monoclinic La₁₆Cu₃Si₁₀Se₂S₃ (space group Pm) by ML-r²SCAN => bulk over shear modulus 1.78
MoCuAl2 (space group P4/mmm) by ML-r²SCAN => bulk over shear modulus 1.74
monoclinic Nb₂CrV₈Al (space group Cm) by ML-r²SCAN => bulk over shear modulus 3.50
triclinic C₁₀H₁₂CoAsO₇P (space group P-1) by ML-r²SCAN+rVV10 => bulk over shear modulus 2.12
orthorhombic Mg₃Se₂O (space group Immm) by ML-r²SCAN => bulk over shear modulus 1.51
tetragonal Ca₃TiPt₄ (space group P4/mmm) by ML-r²SCAN => bulk over shear modulus 2.61
YbIrPd (space group I4mm) by ML-r²SCAN => bulk over shear modulus 2.59
orthorhombic Sr₂SbSi₃ (space group Imm2) by ML-r²SCAN => bulk over shear modulus 2.04
trigonal Ba₃Ca₆Ti₄V₁₂Au₂ (space group P-3m1) by ML-r²SCAN => bulk over shear modulus 2.25
Ta2VSe6 (space group C2/m) by ML-r²SCAN+rVV10 => bulk over shear modulus 1.68
Ir2SnSb4Te (space group Pnnm) by ML-r²SCAN => bulk over shear modulus 1.62
monoclinic HfCaGe₂O₇ (space group C2) by ML-r²SCAN+U => bulk over shear modulus 2.44
Ba2BeIn12AgAu10 (space group R3m) by ML-r²SCAN => bulk over shear modulus 3.54
triclinic Cr₃Fe₁₁Si₅GeB₄ (space group P-1) by ML-r²SCAN => bulk over shear modulus 1.55
ZrPd36Rh2Au9 (space group P4/nmm) by ML-r²SCAN => bulk over shear modulus 3.40
NiCu7 (space group Fm-3m) by ML-r²SCAN => bulk over shear modulus 2.72
PtAlCrN6 (space group P42nm) by ML-r²SCAN => bulk over shear modulus 1.72
monoclinic LiZn₂Fe₂N₃ (space group C2/c) by ML-r²SCAN => bulk over shear modulus 1.98
Yb4Ru11PdB8 (space group C2/m) by ML-r²SCAN => bulk over shear modulus 2.19
hexagonal Nb₄MgC₂Se (space group P-6m2) by ML-r²SCAN => bulk over shear modulus 1.64
Y2Ir4Ga3Al (space group P4/nmm) by ML-r²SCAN => bulk over shear modulus 4.20
Ta2Ru5B2As (space group P4/mbm) by ML-r²SCAN => bulk over shear modulus 1.95
trigonal BiInTeO₆ (space group P-31c) by ML-r²SCAN => bulk over shear modulus 2.29
orthorhombic La₂MnIr₂ (space group Immm) by ML-r²SCAN => bulk over shear modulus 4.38